ML-r²SCAN predicts that Nb2O5-Al2O3-MgO-SnO2 glass (33.6 mol% MgO, 17.6 mol% Al2O3 and 13.7 mol% SnO2, balance Nb2O5) (remark: a learned potential made the glass) has a static dielectric constant of 16.0.